Rough figures, taken from calculations and perturbed at random

With approximate HSE06, we obtain for a hydrogen interstitial defect paired with an aluminum-on-hafnium substitution in monoclinic hafnium(IV) oxide [P2_1/c] a transition level above valence band (+1/0) of 0.49 eV.

With approximate HSE06, we obtain for a germanium-on-yttrium substitution paired with a fluorine-on-oxygen substitution in cubic yttrium sesquioxide a transition level above valence band (0/-1) of 4.52 eV.

Calculations on a nitrogen-on-oxygen substitution in tetragonal ZrSiO4 (zirconium(IV) silicate) [I4_1/amd] with approximate HSE06 (remark: N_O(+5) can rearrange into a lower defect; N_O(+5) may not be converged; the host may rearrange around N_O(+4); the host may rearrange around N_O(+5)) yield a transition level above valence band (+5/+4) of 0.16 eV.

Calculations on a titanium-on-silicon substitution paired with a magnesium-on-silicon substitution in 4H-carborundum with approximate HSE06 yield a transition level above valence band (0/-1) of 0.75 eV.

Calculations on an indium vacancy defect paired with a lithium-on-zinc substitution in monoclinic InGaZnO4 (indium gallium zinc oxide) [P2/m] (compositionally ordered alloy) with approximate HSE06 (remark: Li_Zn–v_In(+1) can rearrange into a lower defect; the host may rearrange around Li_Zn–v_In(+1); a lower state of Li_Zn–v_In(+1) may be missing; Li_Zn–v_In(0) can rearrange into a lower defect; the host may rearrange around Li_Zn–v_In(0); Li_Zn–v_In can rearrange into a lower defect) yield a transition level above valence band (+1/0) of 0.82 eV.

Calculations on a hydrogen interstitial defect paired with a beryllium-on-gallium substitution in GaAs (gallium monoarsenide) with approximate HSE06 (remark: at or just beyond a band edge in HSE06) yield a transition level above valence band (0/-2) of 1.61 eV.

Calculations on Cl on O's site next to Hf on Ga's site in beta-Ga2O3 [C2/m] with approximate HSE06 (remark: the host may rearrange around Cl_O–Hf_Ga(0); at or just beyond a band edge in HSE06) yield a transition level above valence band (+2/0) of 4.07 eV.

With approximate HSE06, we obtain for La on Hf's site next to N on O's site in HfSiO4 [I41/amd] a transition level above valence band (0/-1) of 1.92 eV.

With approximate HSE06, we obtain for O on N's site next to Zr on Al's site in wurtzite AlN [P63mc] a transition level above valence band (+2/+1) of 3.91 eV.

Calculations on a calcium-on-gallium substitution in GaN (gallium mononitride) with approximate HSE06 yield a transition level above valence band (0/-1) of 0.84 eV.

Calculations on N on P's site next to P on In's site in zinc-blende InP [F-43m] with approximate HSE06 yield a transition level above valence band (+2/0) of 0.08 eV.

With approximate HSE06, we obtain for an oxygen interstitial defect paired with a silicon vacancy defect in zinc-blende Si0.5Ge0.5 (compositionally ordered alloy) (remark: v_Si–O_i(0) can rearrange into a lower defect; v_Si–O_i(-1) can rearrange into a lower defect) a transition level above valence band (0/-1) of 0.92 eV.